Estimates, from a fitted model

ML-estimated bandgap [electron volts]:
Li2.85Pd0.15AlP2, 2.1
Nd0.8Al1.2ReO5 (P4/n, No. 85), 1.4
Ta0.95V0.05O2, 0.36
Mg1.98In0.02Ge, 0.71
HgIn30Te46, 1.0
N12Sn2Sr8Ti2Zr, 2.0
Na1.5Cs0.5Zn2Se3, 2.8
Cd6As7, 0.58
Y2Ru1.58Sn0.42S7 (Fd-3m, No. 227), 0.69
As2Ba2O7, 4.8
Al3KTe5, 2.3
Ag7O6P, 1.9
As6ClO10Sb, 3.6
KNa3O2, 3.5
BrGd2O4Y, 5.1
Si0.23Ge0.77O2 (P43212), 5.6
Al2Co3Ge9P11, 1.0
Cu2.05Mn0.98Sn0.99Se3.2S0.8, 1.3
Cs3Mo3O13P, 3.1
NaAg6TaSe6 (R-3m), 1.3
K0.5Na0.5CrSe2 (R-3m, No. 166), 1.3
CuPrS4SnTl, 1.5
AgBiBr4F2Rb2, 2.4
As3Be2Ge2P, 1.5